Crystal & Space group & System & Functional & Result \\
\hline
rhombohedral Ag$_{2}$AlCsF$_{6}$ & R$\bar{3}$ & - & ML-r²SCAN & predicted bandgap volume deformation potential α$_{V}$ -0.38 eV \\
cubic SnF$_{3}$(110)/trigonal BaZnO$_{2}$(01$\bar{1}$2) interface & - & - & ML-r2SCAN+rVV10 & smallest cross-interface atomic separation 1.99 Å \\
orthorhombic ScSe$_{3}$Y & Pnma & - & ML-r2SCAN+rVV10 & Debye temperature from the mean lattice vibrational frequency 289 K \\
orthorhombic AuSiSr$_{2}$ & Amm2 & - & ML-r²SCAN & DOS at the Fermi level (SOC included) 0.537 per eV per atom \\
orthorhombic AuCa$_{2}$Zn & Amm2 & - & ML-r²SCAN & √⟨v_F²⟩ 5.88 ×10⁵ m/s \\
cubic Bi$_{6}$CsRb$_{3}$Ru$_{8}$Sb$_{2}$ & Pm$\bar{3}$m & - & ML-r²SCAN & elastic constant C$_{44}$ 18.6 GPa \\
monoclinic Al$_{3}$F$_{11}$ & C2/c & - & ML-r2SCAN with spin–orbit coupling & conduction-band spin splitting 0.0 meV \\
orthorhombic Br$_{5}$Rb$_{3}$Zn & Pnma & - & ML-r2SCAN+rVV10 & vibrational Helmholtz free energy at 200 K -31.7 meV per atom \\
rhombohedral Ba$_{2}$Mg$_{15}$Yb$_{2}$ & R$\bar{3}$m & - & ML-r²SCAN & elastic constant C$_{44}$ 18.8 GPa \\
triclinic B$_{4}$C$_{2}$O$_{12}$Sb$_{2}$ & P1 & - & ML-r2SCAN+rVV10 & energy distance from the lowest conduction band to the next 1.58 eV \\
BaPt8S16 & P-3m1 & at 300 K & ML-r2SCAN+rVV10 & phonon frequency at which cumulative κ$_{lat}$ reaches 90% of the total 135 cm⁻¹ \\
SrSn2N2 & R-3m & at 300 K & ML-r2SCAN+rVV10 & median lifetime of heat-carrying phonons 15.0 ps \\